Estimates, from a fitted model

compound | ML-estimated shear modulus [gigapascals]
Nb<sub>0.03</sub>Hf<sub>0.97</sub>C<sub>0.96</sub>, 190
Nb4InC3, 120
Fe<sub>2.925</sub>Ca<sub>0.081</sub>Mg<sub>0.0414</sub>Zn<sub>0.0276</sub>Al<sub>1.9</sub>Si<sub>3</sub>O<sub>12</sub> (Ia-3d), 90
Gd<sub>4</sub>NbClO<sub>8</sub>, 60
manganese dihydride, 45
YH<sub>5</sub>S<sub>2</sub>O<sub>8</sub>, 15
PbPd (Pm-3m), 22
YZrCr (P63/mmc), 26
In<sub>0.1496</sub>Fe<sub>2.8424</sub>O<sub>4</sub>, 61
K2Mo9O11, 53
Fe<sub>0.893</sub>Co<sub>0.047</sub>O, 51
Co<sub>0.05</sub>H<sub>2</sub>Ni<sub>0.95</sub>O<sub>2</sub>, 38
Be<sub>2</sub>SiSe<sub>4</sub>, 34
Sr13As6O4, 34
Ti<sub>6</sub>AlGeC<sub>4</sub>, 130
Ba<sub>4</sub>Ni<sub>4</sub>As<sub>2</sub>Se<sub>6</sub>O<sub>25</sub>, 31
In<sub>0.6</sub>Al<sub>0.4</sub>O, 54
Ge<sub>0.58</sub>Sn<sub>0.42</sub>, 34
K4Ti5S12 (P3), 18
Al<sub>2</sub>BaO<sub>7</sub>Y<sub>2</sub>, 90
NdMgGa<sub>2</sub> (Cmcm), 42
Yb<sub>3</sub>Si<sub>2</sub>, 34
Ba<sub>2</sub>SiSe<sub>2</sub>Te<sub>2</sub> (P2<sub>1</sub>/m), 14
AlSi2Pt, 67
GaBTi (Cmcm), 120
Gd4GeO8, 62
Zr<sub>5</sub>Tc<sub>4</sub>, 50
Nd<sub>2</sub>BaFe<sub>2</sub>O<sub>7</sub>, 71
Zr<sub>1.07</sub>Ni<sub>2</sub>Sn<sub>1.93</sub>, 50
Zr<sub>3</sub>Si<sub>0.59</sub>Ge<sub>0.41</sub>C<sub>2</sub>, 120
TlZn<sub>3</sub>CoSi<sub>3</sub>F<sub>21</sub>, 27
Ti<sub>3</sub>Si<sub>4</sub>, 100